ML estimates

We ran ML-r2SCAN+rVV10 with HSE06 band edges on Pm-3m YZn(110) on I4/m CsAgO(110) (remark: this method failed a lab check) and found that its n-type barrier height is 0.22 eV.
We ran ML-r2SCAN+rVV10 with HSE06 band edges on hexagonal magnesium (0001)/orthorhombic yttrium fluoride (010) (remark: this method failed a lab check) and found that its n-type barrier height is 2.70 eV.